Estimates for ideal, clean interfaces

Crystal	Method	Remark	Result
Nb<sub>2</sub>GaC(0001) [P6<sub>3</sub>/mmc]/BaPd(010) [Cmcm] interface	surrogate r2SCAN+rVV10	-	work of interfacial separation 2 J m-2
Ru<sub>2</sub>Si(001) [Pnma]/TiGa<sub>3</sub>(001) [I4/mmm] interface	surrogate r2SCAN+rVV10	-	work of interfacial separation 3.8 J m-2
Bi(0001) on ZrO2-ended BaZrO3(001) (cubic perovskite structure)	surrogate r2SCAN+rVV10	this method failed a lab check: a work of adhesion's change between two substrates	work of separation (WoS) 0.4 J m-2
Au(111) on Si-terminated V<sub>3</sub>Si(111) (A15 structure)	surrogate r2SCAN+rVV10	this method has passed no lab check, and failed one on pairs that react	work of separation (WoS) 2.9 J m-2